Calculated results with some random noise added

Calculations on a Ca atom occupying a Zr site paired with Ti replacing a Zr atom in monoclinic ZrO2 with approximate HSE06 (remark: the host may rearrange around Ca_Zr–Ti_Zr(+1); a lower state of Ca_Zr–Ti_Zr(+1) may be missing; the host may rearrange around Ca_Zr–Ti_Zr(0)) yield a +1/0 charge-state transition energy above the VBM of 0.66 eV.
Calculations on the Ti_Al-Zn_Al complex in w-AlN with approximate HSE06 yield a transition level above valence band (0/-1) of 3.82 eV.
With approximate HSE06, we obtain for Mn at a Ga site next to an extra, interstitial F atom in wurtzite GaN (remark: Mn_Ga–F_i can rearrange into a lower defect) a thermodynamic 0/-1 level above the valence band of 1.04 eV.
Calculations on Hf occupying one Si site next to a single Hf atom replacing Si in β-Si3N4 with approximate HSE06 yield a E(0/-1) − E_VBM of 4.18 eV.
With approximate HSE06, we obtain for the first-neighbour pair formed by Al occupying one Zn site and the Ag_Zn substitutional defect in zinc-blende ZnS a location of ε(+1/0) above the valence band edge of -0.1 eV.
Calculations on Zn at a Sn site in tetragonal rutile SnO2 with approximate HSE06 yield a location of ε(0/-1) above the valence band edge of 1.79 eV.
Calculations on magnesium substituting for hafnium beside lanthanum replacing a zirconium atom in Hf0.5Zr0.5O2 in hafnia's polar orthorhombic form, with Hf and Zr in alternate (001) planes with approximate HSE06 (remark: the host may rearrange around La_Zr–Mg_Hf(+2); the host may rearrange around La_Zr–Mg_Hf(+1)) yield a (+2/+1) level measured from the valence band maximum of 0.3 eV.
With approximate HSE06, we obtain for C on the Al sublattice next to a vacancy on the Al sublattice in α-Al2O3 a thermodynamic 0/-1 level above the valence band of 1.58 eV.
Calculations on interstitial hydrogen beside a germanium atom occupying a silicon site in diamond cubic Si in Fd-3m with approximate HSE06 yield a thermodynamic charge transition level (+1/-1) from the valence band of 0.77 eV.
Calculations on F at a site normally held by O as a nearest neighbour of the N-on-O substitution in polar orthorhombic HfO2 with approximate HSE06 yield an energy of the +4/+2 transition above the valence band top of 1.34 eV.
Calculations on O on S's site next to a vacancy of Mo in bulk 2H-MoS2 with approximate HSE06 yield a 0/-1 ionization level above the VBM of -0.13 eV.
With approximate HSE06, we obtain for Mg at a Si site paired with Si in place of one C atom in 4H-SiC in P63mc a ε(+3/0) − E_V of 1.08 eV.
Calculations on Sr at a La site next to a vacancy on the La site in hexagonal La2O3 with approximate HSE06 (remark: Sr_La–v_La(+1) can rearrange into a lower defect; the host may rearrange around Sr_La–v_La(+1); a lower state of Sr_La–v_La(+1) may be missing; the host may rearrange around Sr_La–v_La(0)) yield a location of ε(+1/0) above the valence band edge of 0.33 eV.
Calculations on C on Si's site next to interstitial Na in α-quartz SiO2 with approximate HSE06 (remark: the host may rearrange around C_Si–Na_i(-1); the host may rearrange around C_Si–Na_i(-2); some electrons of C_Si–Na_i(-2) may be the host's own; C_Si–Na_i can rearrange into a lower defect) yield a -1/-2 ionization level above the VBM of 7.31 eV.
Calculations on a single Cd atom replacing In and Cd on the In sublattice side by side in cubic InP in F-43m with approximate HSE06 (remark: the host may rearrange around Cd_In–Cd_In(+1)) yield a transition level above valence band (+1/-1) of -0.33 eV.
Calculations on the B vacancy in cubic BAs with approximate HSE06 yield a 0/-1 level relative to the VBM of 1.21 eV.